# Machine-learning estimates for possibly hypothetical materials (not simulated directly)

| formula | theory | remark | E_v(first layer) - E_v(second layer) [eV] |
|---|---|---|---|
| β-Al1.5In0.5O3/β-Al0.75Ga1.25O3 heterojunction, (−201) orientation, at the in-plane lattice constant of β-AlIn0.25Ga0.75O3 | an ML model of a dielectric-dependent hybrid+SOC | this method failed a lab check | 0.08 |
| β-Al0.75Ga1.25O3/β-Al0.25In0.25Ga1.5O3 heterojunction, (001) orientation, at the in-plane lattice constant of β-In0.25Ga1.75O3 | an ML model of a dielectric-dependent hybrid+SOC | this method failed a lab check | -0.02 |